Output of a DFT surrogate for materials that may not exist (not first-principles results).

Formula; Space group; Functional; Result
Zn2MnSnSe3S; P-1, no. 2; ML-r2SCAN; effective mass (holes) 0.90 m₀
Li16EuMg7Cd8Sb14As2; Pm, no. 6; ML-r2SCAN; effective mass (holes) 0.89 m₀
Mn3SeO8; P-1, no. 2; ML-r2SCAN+rVV10; effective mass (holes) 4.4 m₀
LaS2O4Cl; P4/mmm, no. 123; ML-r2SCAN; effective mass (holes) 2.19 m₀
AgMgInF6; P4_2nm, no. 102; ML-r2SCAN; effective mass (holes) 6.9 m₀
Li(NH3)BeH4; Pnma, no. 62; ML-r2SCAN+rVV10; effective mass (holes) 3.11 m₀
Ga4SnN2Se; I-42m, no. 121; ML-HSE06 with spin-orbit coupling where it matters, averaged at 300 K, over all directions; average hole effective mass (HSE06) 0.44 m₀
ScInTe3; R3m; ML-r2SCAN+rVV10; effective mass (holes) 0.49 m₀